Properties predicted by machine learning for possibly hypothetical materials:

| Compound | Method | Minimum distance across the interface d_min [Å] |
|---|---|---|
| P-3m1 Ag2BaS2(0001) on P213 FeSi(110), fit 2 | ML-r2SCAN+rVV10 | 2.23 |
| cubic K₃OI (100)/cubic BaS (100) interface, fit 2 | ML-r2SCAN+rVV10 | 2.54 |
| R-3m MgAl2Se4(0001) on P-3m1 W2N(0001) | ML-r2SCAN+rVV10 | 2.64 |
| tetragonal Si₃Ge (110) [diamond structure (100)]/cubic ThO₂ (111) interface, fit 3 | ML-r2SCAN+rVV10 | 1.71 |
| tetragonal K₂HgO₂ (001)/hexagonal NbAu₂ (11-20) interface | ML-r2SCAN+rVV10 | 1.99 |
| tetragonal Nb₃Si₂ (111)/SnSe (010) [Cmcm] interface | ML-r2SCAN+rVV10 | 2.54 |
| Im-3m Li(100) on F-43m ZnS(100) | ML-r2SCAN+rVV10 | 2.31 |
| hexagonal BN (0001)/monoclinic Bi₂In₄S₉ (001) interface | ML-r2SCAN+rVV10 | 3.17 |